# Neural-network predictions for known or invented materials (not calculations)

ML-r2SCAN run on ZrAg2Cs2Se4 (space group C222, No. 21), pair of Ag_Zr and Zr_Ag antisite defects, charge: 0 finished: formation energy of a close antisite pair = 2.4 eV
ML-r2SCAN run on NdTa7O19 (neodymium heptatantalate) (space group P-6c2, No. 188), pair of Nd_Ta and Ta_Nd antisite defects, charge: 0 finished: formation energy of a close antisite pair = 3.1 eV
ML-r2SCAN run on PdCr (space group P2_13, No. 198), pair of Cr_Pd and Pd_Cr antisite defects, charge: 0 finished: formation energy of a close antisite pair = 0.6 eV
ML-r2SCAN run on TlCa (space group Pm-3m, No. 221), pair of Tl_Ca and Ca_Tl antisite defects, charge: 0 finished: formation energy of a close antisite pair = 1.7 eV
ML-r2SCAN run on Zr2CAs (space group P6_3/mmc, No. 194), pair of C_Zr and Zr_C antisite defects, charge: 0 finished: formation energy of a close antisite pair = 11.0 eV
ML-r2SCAN+U run on VCrSr2O6 (space group C2/m, No. 12), Cr–V exchange defect, charge: 0 finished: formation energy of a close antisite pair = 0.4 eV
ML-r2SCAN run on Pt3WO6 (space group R-3), W and O on each other's sites, charge: 0 finished: formation energy of a close antisite pair = 9.7 eV
ML-r2SCAN+U run on LiCa2YMo2O8 (space group Cm), Mo and Ca on each other's sites, charge: 0 finished: formation energy of a close antisite pair = 2.2 eV
ML-r2SCAN run on SnCo4Ti3 (space group P4/mmm, No. 123), pair of Sn_Ti and Ti_Sn antisite defects, charge: 0 finished: formation energy of a close antisite pair = 1.4 eV
ML-r2SCAN run on SFe4B2Sn (space group I4/mcm, No. 140), pair of Fe_S and S_Fe antisite defects, charge: 0 finished: formation energy of a close antisite pair = 3.0 eV
ML-r2SCAN run on Hf3B3C (space group Cmcm, No. 63), pair of B_Hf and Hf_B antisite defects, charge: 0 finished: formation energy of a close antisite pair = 10.0 eV
ML-r2SCAN run on PdGd2CaO5 (space group R3m, No. 160), pair of Ca_Gd and Gd_Ca antisite defects, charge: 0 finished: formation energy of a close antisite pair = 0.1 eV
ML-r2SCAN run on LuFe2GaGe (space group I4mm), Ge and Ga on each other's sites, charge: 0 finished: formation energy of a close antisite pair = 0.3 eV
ML-r2SCAN run on Hf3In4O12 (space group P1, No. 1), pair of In_Hf and Hf_In antisite defects, charge: 0 finished: formation energy of a close antisite pair = 0.3 eV
ML-r2SCAN run on In3SiAgF12 (space group P-1, No. 2), pair of Ag_In and In_Ag antisite defects, charge: 0 finished: formation energy of a close antisite pair = 0.7 eV
ML-r2SCAN run on V2ScPd5 (space group I4/mmm), Sc and Pd on each other's sites, charge: 0 finished: formation energy of a close antisite pair = 1.2 eV